ML-r2SCAN+rVV10 predicts that non-crystalline SiO2–P2O5–La2O3 (80.2 mol% SiO2, 11.4 mol% P2O5, 8.4 mol% La2O3) (remark: a learned potential made the glass) has a density of 2.9 g/cc.

ML-r2SCAN+rVV10 with HSE06 band edges predicts that titanium cobalt antimonide (110) (F-43m) on top of neodymium orthoborate (101) (Pnma) (remark: 4f levels left out) has a VBO (TiCoSb relative to NdBO3) of 3.5 eV.

an ML model of a dielectric-dependent hybrid+SOC predicts that β-Al0.75Ga1.25O3/β-AlGaO3 on β-Ga2O3(−201) (remark: this method failed a lab check) has a CBO (β-AlGaO3 relative to β-Al0.75Ga1.25O3) of 0.3 eV.

ML-HSE06 hybrid DFT predicts that La on Ca's site in CaB2C2 (I4/mcm) (remark: further charges may be stable) has a donor level (+/0) above Ev of 0.9 eV.

ML-r2SCAN with HSE06 band edges predicts that a S antisite on the Hf site in Ba2HfTiS6 (Fm-3m, #225) (remark: further charges may be stable) has a donor level (+/0) above Ev of 0.5 eV.

ML-r2SCAN meta-GGA gives RhP3O9 (Cc) (at 300 K) an isotopically pure κph of 3 W/m·K.

ML-r2SCAN meta-GGA gives the (001) face of Ni5Pb3 (Pmma, #51) a surface formation energy of 0.4 J m⁻².

ML-r2SCAN meta-GGA gives the (112) face of CsHCrSe4 (P2_1/c, #14) (from the bulk band edges) an ionization energy of 5.0 eV.

ML-r2SCAN meta-GGA predicts that the (011) face of MgZn3In3Pt6 (P-1, #2) has a work function φ of 4.4 eV.

ML-r2SCAN meta-GGA predicts that a neutral N vacancy in V2ZnN (R-3m) (N-rich) has an E_f of 3.3 eV.

ML-r2SCAN meta-GGA predicts that Y4Pd2Ga5 (P2/m) has a ΔEf of -0.7 eV per atom.

ML-r2SCAN meta-GGA predicts that a-Fe44Co30Cr7B19 (at.%) (remark: a learned potential made the glass; the modulus is about 15% above a fully relaxed glass's) has a Young's modulus of elasticity of 173 GPa.

ML-r2SCAN+rVV10 with HSE06 band edges predicts that RbSmSe2(11-20) (R-3m) on top of silicon nitride (0001) (P6_3/m), fit 2 (remark: 4f levels left out) has a VBO (RbSmSe2 relative to Si3N4) of 0.1 eV.

ML-r2SCAN meta-GGA predicts that KRb2Ba3Hg3Sb3 (Pc) has an average linear thermal expansion coefficient at 300 K of 23 ppm/°C.

ML-HSE06 hybrid DFT gives a Th vacancy in ThV2O7 (Pa-3, #205) (remark: further charges may be stable) a donor level (+/0) above Ev of 1.6 eV.

ML-r2SCANh predicts that LiAlS2 (Pca2_1, #29) has a high-frequency dielectric constant ε∞ of 3.9.

ML-r2SCAN meta-GGA predicts that Ag11V4O16 (P1, #1) has a ΔEf of -1.2 eV per atom.

ML-r2SCAN with hybrid band edges predicts that the a-Al2Ti2O7/monolayer tungsten diselenide insulator-semiconductor interface (remark: a learned potential made the glass; this method failed a lab check) has a conduction-band offset ΔEc (Al2Ti2O7 relative to WSe2) of 0.2 eV.

an ML model of a dielectric-dependent hybrid+SOC predicts that the PbSn0.5Zr0.5O3–yttrium indium oxide heterointerface, strained to Sr0.5Pb0.5Hf0.5Sn0.5O3 (001) (remark: this method failed a lab check) has a CBO (YInO3 relative to PbZr0.5Sn0.5O3) of 0.7 eV.

ML-r2SCAN meta-GGA gives Ca2CuZn4Ga3 (P-4m2, #115) a plasma frequency of 5.9 eV.

ML-r2SCAN meta-GGA gives largely disordered Zn3In on amorphous Al2O3 (remark: a learned potential made the glass; this method failed a lab check) an effective work function of the metal on the dielectric of 3.9 eV.

ML-r2SCAN meta-GGA predicts that LaPtAl5 (P4/mmm, #123) has a plasma frequency of 5.0 eV.

an ML model of a dielectric-dependent hybrid+SOC gives the β-Ga1.75In0.25O3–β-Al1.25In0.5Ga0.25O3 heterointerface, strained to β-Al0.75In0.25GaO3 (001) (remark: this method failed a lab check) a CBO (β-Al1.25In0.5Ga0.25O3 relative to β-In0.25Ga1.75O3) of 0.6 eV.

ML-r2SCAN+rVV10 gives the (100) face of La6P2Se3S (C2/m, #12) a work function φ of 2.4 eV.

ML-r2SCAN+rVV10 gives silver molybdate (110) (Fd-3m) deposited on cadmium telluride (110) (F-43m) (remark: this method failed a lab check) a work of separation (WoS) of 0.7 J m⁻².

ML-r2SCAN meta-GGA gives the (110) face of Pb3CdTe4 (Pm-3m, #221) an energy of adsorption of COOH (r²SCAN meta-GGA) of 0.2 eV.

ML-r2SCAN+rVV10 gives In4SiGeS10 (R-3m, #166) an electron effective mass m* of 0.26 m₀.

ML-r2SCAN+rVV10 predicts that P63/mmc BN(0001) on Fddd Ag2SO4(111), fit 2 (remark: this method failed a lab check) has a work of separation (WoS) of 0.4 J m⁻².

ML-HSE06 hybrid DFT gives Cr2Se2BrF (C2/m) a predicted Eg of 1.4 eV.

ML-r2SCAN with HSE06 band edges predicts that O-site N in melilite-type Ba2CdGe2O7 (remark: further charges may be stable) has a donor level (+/0) above Ev of 0.7 eV.

ML-r2SCAN+rVV10 gives non-crystalline Al2O3–MgO–SiO2 (55 mol% Al2O3, 32.6 mol% MgO, 12.4 mol% SiO2) (remark: a learned potential made the glass) a Young's modulus of elasticity of 138 GPa.

ML-r2SCAN meta-GGA gives BaGaF5 (P212121) a static εr of 9.